Read every value below as a machine-learned estimate of what the stated method would give, not as a calculation or measurement. Some random noise has been added.

What does ML-r2SCAN give for the segregation energy (final minus initial energy as the dopant leaves the semiconductor interior for the best interface site) of Mn at an interstitial site where LaB6 meets Si(111) (remark: an idealized interface)? about -1.45 eV.
Using ML-r2SCAN, we find that the interfacial segregation energy for the As-on-Ge substitution sitting between the amorphous AlLaO3 film and the Ge(001) surface (remark: an idealized interface; a learned potential made the glass) is -0.9 eV.
Result for an interface between Ru and SiGe(001) containing the Ni_i defect (remark: an idealized interface), ML-r2SCAN level, interface segregation energy (lowest-energy interface site minus semiconductor bulk site): -1.5 eV.
We consider Cr at an interstitial site at the amorphous Tb2O3/Si(001) interface (remark: an idealized interface; a learned potential made the glass), for which the ML-r2SCAN interface segregation energy (referenced to the dopant inside the semiconductor, negative if the best interface site attracts it) is about -1.8 eV.
The entry for Ag at an interstitial site at an interface site in the ZrB12/Si(110) stack (remark: an idealized interface) records the ML-r2SCAN segregation energy as -1.2 eV.
Property: interfacial segregation energy; system: As occupying one Si site at the interface that Si(001) forms with Rh2Ge (remark: an idealized interface); ML-r2SCAN value: about -1.1 eV.
If ML-r2SCAN is used for a single N interstitial at an interface site in the ZrMo2/Si(111) stack (remark: an idealized interface), the resulting segregation energy per atom (most stable interface position minus a position inside the semiconductor) is -2.2 eV.
Here the segregation energy (final minus initial energy as the dopant leaves the semiconductor interior for the best interface site) for the Gd3Si5/Ge(111) interface with an interstitial S atom (remark: an idealized interface) is given by ML-r2SCAN as -4.6 eV.
For a system consisting of BeAu on Si(001) with interstitial Al at the interface (remark: an idealized interface), the ML-r2SCAN interfacial segregation energy is about -2.87 eV.
Based on ML-r2SCAN, the best-site segregation energy (interface minus semiconductor interior) for S on a host lattice site located at the SiGe(110)/ZrGe boundary (remark: an idealized interface) is estimated at -2.6 eV.
The short answer is that the ML-r2SCAN bulk-to-interface segregation energy for N on the Si sublattice sitting between the Ga (α-gallium) film and the Si(110) surface (remark: an idealized interface) is -2.2 eV.
For reference, the ML-r2SCAN segregation energy (best interface site versus semiconductor bulk, negative values favour pile-up) for an extra Pd atom between lattice sites at the Re (hcp)/SiGe(001) interface (remark: an idealized interface) is about -2.1 eV.
In the case of one C atom in an interstitial position at the Ti3Cu4/Ge(001) interface (remark: an idealized interface), the interfacial dopant segregation energy from ML-r2SCAN is about -4.7 eV.
The ML-r2SCAN result for the interfacial dopant segregation energy of interstitial Ti at the boundary between SiGe(110) and a film of NbPt2 (relaxed from COD 1523673) (remark: an idealized interface) is -2.4 eV.
